# Estimates from a network trained on simulations for materials that may not exist (not first-principles results)

formula & space group & case & functional & close anti-site pair energy [eV] \\
\hline
La3SO7 & P212121 & La and S on each other's sites, charge: 0 & ML-r2SCAN+U & 3.38 \\
SnLi2 & I4/mmm & paired Li-on-Sn and Sn-on-Li antisites, charge: 0 & ML-r²SCAN & 1.44 \\
monoclinic double perovskite strontium yttrium niobate & - & paired Nb-on-Y and Y-on-Nb antisites, charge: 0 & ML-r²SCAN & 1.43 \\
Cu3Sn & Pmmn & Cu and Sn on each other's sites, charge: 0 & ML-r²SCAN & 1.08 \\
PrPd2O4 & I41/a & paired Pd-on-Pr and Pr-on-Pd antisites, charge: 0 & ML-r²SCAN & 3.72 \\
Pd4Rh7Sb6 & Im-3m & paired Sb-on-Rh and Rh-on-Sb antisites, charge: 0 & ML-r²SCAN & 2.72 \\
Ti5FeRu4 & P4/mmm & paired Ru-on-Ti and Ti-on-Ru antisites, charge: 0 & ML-r²SCAN & 2.16 \\
Fe5Mg8 & Fmm2 & paired Mg-on-Fe and Fe-on-Mg antisites, charge: 0 & ML-r²SCAN & 0.39 \\
Cu2NiTe3 & Imm2 & paired Cu-on-Ni and Ni-on-Cu antisites, charge: 0 & ML-r2SCAN+rVV10 & 0.11 \\
Sr2ScBiO5 & Ima2 & Bi and Sc on each other's sites, charge: 0 & ML-r²SCAN & 1.12 \\
Nb3Mg & Pm-3m & Mg and Nb on each other's sites, charge: 0 & ML-r²SCAN & 0.39 \\
ordered RuSe0.5S1.5 & P-6m2 & paired S-on-Se and Se-on-S antisites, charge: 0 & ML-r2SCAN+rVV10 & -0.05 \\
Zr3SnN & Cmcm & paired Sn-on-Zr and Zr-on-Sn antisites, charge: 0 & ML-r²SCAN & 4.40 \\
bismuth tantalate & Pnc2 & paired Bi-on-Ta and Ta-on-Bi antisites, charge: 0 & ML-r²SCAN & 1.76 \\
Te2ZrS4 & P4122 & paired Zr-on-Te and Te-on-Zr antisites, charge: 0 & ML-r²SCAN & 1.41 \\
Zn2GeO3 & P3m1 & paired Zn-on-Ge and Ge-on-Zn antisites, charge: 0 & ML-r²SCAN & 1.15 \\
Fe2RhPd2 & C2/m & Rh and Pd on each other's sites, charge: 0 & ML-r²SCAN & -0.02 \\
Ag2CdF4 & Cmcm & paired Ag-on-Cd and Cd-on-Ag antisites, charge: 0 & ML-r²SCAN & 0.60 \\
Hf6NiPb2 & P-62m & paired Ni-on-Pb and Pb-on-Ni antisites, charge: 0 & ML-r²SCAN & 1.79 \\
Cu6MgO8 & Fm-3m & Cu and Mg on each other's sites, charge: 0 & ML-r²SCAN & 1.82 \\
LiBTeO5 & Cc & paired B-on-Te and Te-on-B antisites, charge: 0 & ML-r²SCAN & 3.22 \\
TaNb4FeCuS10 & P-6m2 & paired Nb-on-Fe and Fe-on-Nb antisites, charge: 0 & ML-r²SCAN & 1.48 \\
Ca3PbS4 & Pmmm & Ca and Pb on each other's sites, charge: 0 & ML-r2SCAN+rVV10 & -0.20 \\
Sc2BiS & R3m & paired S-on-Sc and Sc-on-S antisites, charge: 0 & ML-r²SCAN & 5.77 \\